## Al₈Cu₈Rh₄Sn₃ (space group P6/mmm)
ML-DFT-r2SCAN results
remark: without LO-TO splitting
top zone-centre optical mode: 381 cm-1

## Al₇In₄NSb₁₂ (space group P1̄), In hopping between interstitial positions, path: the easiest
ML-r2SCAN+rVV10 on a learned potential's paths results
migration barrier Em: 0.5 eV

## Ru₃Au/a-HfO₂ gate stack
ML-DFT-r2SCAN results
remark: a learned potential made the glass
work of adhesion Wad for rigid separation: 1.2 J m-2

## H₂O₅PaTa (space group P2/c), neutral vacant O site, O-rich
ML-DFT-r2SCAN results
E_f: 4.7 eV

## Al₇Bi₄O₁₈Sc (space group P2)
ML-r2SCAN+U results
compression modulus: 114 GPa

## crystalline MoCuN2 on amorphous Al2O3 with 4.5 O/nm² between them
ML-DFT-r2SCAN results
remark: a learned potential made the glass; this method failed a lab check
effective work function: 5.5 eV

## zinc oxide (101̄0) covered by Sc₃RuC₄
ML-DFT-r2SCAN results
interface energy E_int: -2.7 J m-2

## C₅Hf₆In₃Mo₂ (space group P6₃/mmc)
ML-DFT-r2SCAN results
E_form: -0.7 eV per atom

## CaZnSSe (space group R3m), Se on S's site, in the growth that favours it most
ML-r2SCAN+rVV10 with HSE06 band edges results
remark: further charges may be stable
formation energy with the Fermi level at midgap: -0.1 eV

## Rb2Zr3TiSi3O15 (space group C2), O migration by the vacancy mechanism, charge: -2, path: the easiest
ML-HSE06 on a learned potential's paths results
migration barrier Em: 0.9 eV

## B₂Ge₁₈O₄₇Zn₈ (space group P1)
ML-DFT-r2SCAN results
predicted energy gap: 3.0 eV

## K2ZrGe2O7 (space group C2/c)
ML-DFT-r2SCAN results
static k value: 11

## double-layer ThS₃
ML-r2SCAN+rVV10 results
remark: this method failed a lab check
W_sep: 0.28 J m-2

## La17GdCr6O36 (space group C2/m)
ML-r2SCAN+U results
E_form: -3.5 eV per atom

## Br₅ISSeTi (space group P1̄)
ML-rev-vdW-DF2 results
predicted energy gap: 1.3 eV

## glassy (Sc₂O₃)₀.₄₂₆(TiO₂)₀.₅₂₉(Ta₂O₅)₀.₀₄₄
ML-r2SCAN+rVV10 results
remark: a learned potential made the glass
mass density (ρ): 4.3 g/cc